Surrogate-model predictions

Calculations on Nb-ended NbB2(0001) with a Ce(111) overlayer with ML-predicted r2SCAN+rVV10 (remark: this method has passed no lab check, and failed one on pairs that react) yield a work of separation (WoS) of 3.48 J/m^2.